These calculated values have been blurred a little, so none is exact

1. HfO2 (Pca21), Al on Hf's site next to Y on Hf's site: approximate hybrid DFT (HSE06) (remark: the host may rearrange around Al_Hf–Y_Hf(+2); the host may rearrange around Al_Hf(+1); the host may rearrange around Y_Hf(+1)) binding energy E_b (Al(Hf)[+] + Y(Hf)[+] -> (Al(Hf)–Y(Hf))[2+], positive means attraction) 1.81 eV
2. monoclinic ZrO2 (P21/c), La on Zr's site next to Ti on Zr's site: approximate hybrid DFT (HSE06) (2-/-) double acceptor level above the valence band 3.75 eV
3. 2H-MoS2 (P63/mmc), O on S's site next to Ti on Mo's site: approximate hybrid DFT (HSE06) binding energy E_b (Fermi energy at the conduction band edge, positive means attraction) 0.14 eV
4. zinc-blende SiGe (F-43m), B on Ge's site next to B on Ge's site, an ordered alloy: approximate hybrid DFT (HSE06) binding energy E_b (neutral defects, positive means attraction) -0.48 eV
5. alpha-Al2O3, Hf(Al)–F(O) pair: approximate hybrid DFT (HSE06) (remark: some electrons of F_O–Hf_Al(-3) may be the host's own; some electrons of Hf_Al(-2) may be the host's own) binding energy E_b (F(O)[-] + Hf(Al)[2-] -> (F(O)–Hf(Al))[3-], positive means attraction) 2.33 eV
6. 4H-SiC (P63mc), Ga on Si's site next to Ga on Si's site: approximate hybrid DFT (HSE06) binding energy E_b (Ga(Si)[-] + Ga(Si)[-] -> (Ga(Si)–Ga(Si))[2-], positive means attraction) -0.78 eV
7. In2 O3 (Ia-3), Si–vacancy pair moving on the In sublattice, bixbyite, q=-2: approximate DFT (r2SCAN) ΔE_m for 3D migration 1.76 eV
8. α-quartz SiO2 (P3221), P on Si's site next to Sn on Si's site: approximate hybrid DFT (HSE06) (remark: the host may rearrange around P_Si–Sn_Si(-1)) binding energy E_b (P(Si)[-] + Sn(Si)[0] -> (P(Si)–Sn(Si))[-], positive means attraction) 2.19 eV
9. Ge, Bi(Ge)–As(Ge) pair: approximate hybrid DFT (HSE06) binding energy E_b (As(Ge)[+] + Bi(Ge)[+] + 2 e⁻ -> (As(Ge)–Bi(Ge))[0], positive means attraction) 0.27 eV
10. Ga1 N1, Ca(i) diffusion, q=+2: approximate DFT (r2SCAN) barrier to migration along the (0 0 1) plane 1.05 eV
11. zinc-blende GaAs (F-43m), Cu on Ga's site next to Se on As's site: approximate hybrid DFT (HSE06) binding energy E_b (Fermi energy at the conduction band edge, positive means attraction) 0.85 eV
12. TiO2 (P42/mnm), Ge migration by the vacancy mechanism, rutile, on Ti's site, paired with a vacancy of Ti, charge -4: approximate DFT (r2SCAN) migration energy barrier along the [0 0 1] direction 1.37 eV
13. Si, C(i)–Sn(Si) pair: approximate hybrid DFT (HSE06) binding energy E_b (Fermi energy at the valence band edge, positive means attraction) 0.37 eV
14. O3 Sr1 Ti1 (I4/mcm), H(i) diffusion, tetragonal, q=+1: approximate DFT (r2SCAN) ΔE_m for 3D migration 0.53 eV
15. zircon-type HfSiO4, H(i)–Va(Si) pair: approximate hybrid DFT (HSE06) (remark: the host may rearrange around v_Si–H_i(+1); v_Si(0) can rearrange into a lower defect; v_Si can rearrange into a lower defect) binding energy E_b (Va(Si)[0] + H(i)[+] -> (Va(Si)–H(i))[+], positive means attraction) 2.43 eV
16. beta-Si3N4, Va(Si)–Hf(Si) pair: approximate hybrid DFT (HSE06) (remark: Hf_Si–v_Si(-4) may not be converged; Hf_Si–v_Si can rearrange into a lower defect; some electrons of Hf_Si(-2) may be the host's own; v_Si(-4) may not be converged; v_Si can rearrange into a lower defect) binding energy E_b (Fermi energy at the conduction band edge, positive means attraction) 0.59 eV
17. beta-Ga2O3 (C2/m), Li(Ga)–Hf(Ga) pair: approximate hybrid DFT (HSE06) binding energy E_b (Hf(Ga)[+] + Li(Ga)[+] -> (Hf(Ga)–Li(Ga))[2+], positive means attraction) -0.22 eV
18. C (Fd-3m), Si(C)–B(C) pair: approximate hybrid DFT (HSE06) binding energy E_b (neutral defects, positive means attraction) 0.16 eV
19. Be1 O1 (P6_3mc), Ti(i) diffusion, wurtzite, q=+2, unpaired electrons: 2: approximate DFT (r2SCAN) barrier to migration along the (0 0 1) plane 0.9 eV
20. LiTaO3 (R3c), Mo migration by the interstitial mechanism, rhombohedral, charge +6: approximate DFT (r2SCAN) (remark: In r2SCAN the search met a form with two or more host atoms on other elements' sites, 2.7 eV under the path's top; The lowest form's or the saddle's largest moves, in the smaller cell and then in HSE06, add up to over 0.8 Å, so HSE06's value is less sure) barrier to migration along the (0 0 1) plane 3.98 eV
21. ordered Hf0.5Zr0.5O2 (Pc), Al(Hf), atomically ordered alloy: approximate hybrid DFT (HSE06) (-/0) acceptor level above the valence band 0.76 eV
22. Se1 Zn1, Va(Se)–Li(Zn) pair: approximate hybrid DFT (HSE06) binding energy E_b (Li(Zn)[-] + Va(Se)[2+] -> (Li(Zn)–Va(Se))[+], positive means attraction) 1.01 eV
23. In1 P1, Ti(i) diffusion, q=+4: approximate hybrid DFT (HSE06) ΔE_m for 3D migration 2.31 eV
24. Mg1 O1, Va(Mg)–Va(Mg) pair: approximate hybrid DFT (HSE06) (remark: the host may rearrange around v_Mg–v_Mg(+1); a lower state of v_Mg–v_Mg(+1) may be missing; v_Mg–v_Mg(0) can rearrange into a lower defect; the host may rearrange around v_Mg–v_Mg(0)) (0/+) donor level below the conduction band 6.17 eV
25. A-type La2O3, Va(O)–Zr(La) pair: approximate hybrid DFT (HSE06) (remark: a level of Zr_La(0) may be missing) binding energy E_b (neutral defects, positive means attraction) 0.01 eV
26. CuAu-I ordered In0.5Ga0.5As (P-4m2), Va(As)–Te(As) pair, atomically ordered alloy: approximate hybrid DFT (HSE06) binding energy E_b (neutral defects, positive means attraction) 0.28 eV
27. h-BN (P6_3/mmc), Si(B)–B(N) pair: approximate hybrid DFT (HSE06) (remark: B_N–Si_B(-3) may not be converged) (3-/-) transition level above the valence band 5.33 eV
28. sinoite (Si2N2O), N(O)–C(N) pair: approximate hybrid DFT (HSE06) (2-/-) double acceptor level above the valence band 3.18 eV
29. O1 Zn1, Zn(i)–Cu(Zn) pair: approximate hybrid DFT (HSE06) (remark: Cu_Zn–Zn_i(+2) has rearranged away from the named sites) binding energy E_b (Cu(Zn)[0] + Zn(i)[2+] -> (Cu(Zn)–Zn(i))[2+], positive means attraction) 0.47 eV
30. Al1 N1, K(i) diffusion, q=+1: approximate hybrid DFT (HSE06) (remark: r2SCAN's barrier changed by +0.34 eV from the smaller supercell to the larger, so it may not be converged in the cell's size) barrier to migration along the (0 0 1) plane 0.97 eV